| Compound | Symmetry | Case | Functional | Formation energy of a pair of neighbouring anti-site defects [eV] |
|---|---|---|---|---|
| TiSc2MnO6 | P21/c, #14 | Sc and Ti on each other's sites, charge: 0 | ML-r²SCAN+U | 0.21 |
| V4FeBi3O16 | P63mc | V and Fe on each other's sites, charge: 0 | ML-r²SCAN+U | 1.37 |
| ScAl8Cd7As7Se10 | Pm | Al and Cd on each other's sites, charge: 0 | ML-r²SCAN+rVV10 | 0.28 |
| Pt2IrRu3Ni | Pnma, #62 | Pt and Ir on each other's sites, charge: 0 | ML-r²SCAN | -0.21 |
| Ag2Cu2Tl4TiMgTe8 | P42/mcm, #132 | Ag and Tl on each other's sites, charge: 0 | ML-r²SCAN+rVV10 | 0.63 |
| Fe3Cr2Ta2CN3 | C2/m, #12 | Cr and Ta on each other's sites, charge: 0 | ML-r²SCAN | 0.61 |
| Ti2AsTe | P-6m2, #187 | As and Te on each other's sites, charge: 0 | ML-r²SCAN+rVV10 | 0.16 |
| Si4Ni2O | Fd-3m | Ni and Si on each other's sites, charge: 0 | ML-r²SCAN | 1.80 |
| Ca3Ni4Rh4 | I-43m | Rh and Ni on each other's sites, charge: 0 | ML-r²SCAN | 0.13 |
| Sc8Co2Bi | C2/m | Bi and Co on each other's sites, charge: 0 | ML-r²SCAN | 1.41 |
| In2AgLa8 | Immm, #71 | La and In on each other's sites, charge: 0 | ML-r²SCAN | 0.77 |
| Cr2MnSe4 | Fd-3m, #227 | Cr and Mn on each other's sites, charge: 0 | ML-r²SCAN | 1.47 |
| SnMnIr2 | Fm-3m, #225 | Ir and Mn on each other's sites, charge: 0 | ML-r²SCAN | 1.13 |
| In2Ge2S3 | P63/m, #176 | Ge and In on each other's sites, charge: 0 | ML-r²SCAN+rVV10 | 0.80 |
| MnMgLa2O6 | R-3, #148 | Mg and Mn on each other's sites, charge: 0 | ML-r²SCAN+U | 1.64 |
| H10B2N2 | Pc, #7 | H and B on each other's sites, charge: 0 | ML-r²SCAN | 1.18 |
| InAuMg3 | Pm-3m, #221 | In and Mg on each other's sites, charge: 0 | ML-r²SCAN | 0.52 |
| V4Mg3Ca3O16 | P-1, #2 | Mg and V on each other's sites, charge: 0 | ML-r²SCAN | 3.29 |
| MgCr2O6 | Amm2 | Cr and Mg on each other's sites, charge: 0 | ML-r²SCAN+U | 1.16 |
| CoB | P4/mmm, #123 | B and Co on each other's sites, charge: 0 | ML-r²SCAN | 4.59 |
| Ti2AlCs2BO8 | Pna21, #33 | Al and B on each other's sites, charge: 0 | ML-r²SCAN | 0.26 |
| Co4Ge3Si | P21/m, #11 | Ge and Si on each other's sites, charge: 0 | ML-r²SCAN | -0.03 |
| Ga3SrSb4 | Pnma, #62 | Sb and Ga on each other's sites, charge: 0 | ML-r²SCAN+rVV10 | 1.10 |
| Ir5ZnIn2Li2 | P4/mbm | In and Zn on each other's sites, charge: 0 | ML-r²SCAN | 0.03 |
| BiSr2GeSe5 | Cmc21, #36 | Sr and Ge on each other's sites, charge: 0 | ML-r²SCAN+rVV10 | 1.87 |
| SnCd2SiAs4 | I-4, #82 | Sn and Si on each other's sites, charge: 0 | ML-r²SCAN+rVV10 | 0.04 |
| Li5CuBi3 | P63/mcm | Cu and Bi on each other's sites, charge: 0 | ML-r²SCAN | 1.23 |
| Ba2SrPd3O6 | Fmmm | Ba and Sr on each other's sites, charge: 0 | ML-r²SCAN | 0.92 |
| InHf3Li6RbSe11 | Ccce, #68 | Li and Hf on each other's sites, charge: 0 | ML-r²SCAN | 1.03 |
| Hf2Ni12N7 | P-6 | Ni and Hf on each other's sites, charge: 0 | ML-r²SCAN | 1.97 |
| BaCu4Te2 | Cmmm | Ba and Te on each other's sites, charge: 0 | ML-r²SCAN+rVV10 | 4.00 |
| Ti2CaBaO6 | P4/mmm, #123 | Ba and Ca on each other's sites, charge: 0 | ML-r²SCAN | 0.09 |